Machine-learning estimates, not calculations

Q: What does ML-r2SCAN+rVV10 give for a rock-salt ThP (100)/rhombohedral Ca<sub>2</sub>AsI (10-14) stack (remark: this method failed a lab check: work of separation)?
A: The separation work is 0.54 J/m^2.

Task: estimate the ML-r2SCAN+rVV10 result for a hexagonal ZrNi<sub>3</sub> (10-10)/CsCl-type LiTl (110) stack.
Answer: separation work 2.36 J/m^2

Q: What does ML-r2SCAN+rVV10 give for P42/nmc ZrO2(001) on Fm-3m BaTe(100)?
A: The separation work is 0.71 J/m^2.

Task: estimate the ML-r2SCAN+rVV10 result for a cubic ZrC (100)/pyrite-type PtAs<sub>2</sub> (110) stack (remark: this method failed a lab check: work of separation).
Answer: separation work 1.78 J/m^2